Machine-learning estimates for possibly hypothetical materials (not first-principles results)

When Na2MgSi2O6 (C2221) is calculated with ML-r²SCAN, the maximum longitudinal piezoelectric strain coefficient is 2 pC/N.
When CaGa2Se4 (Fddd, no. 70) is calculated with ML-r²SCAN, the θD is 247 K.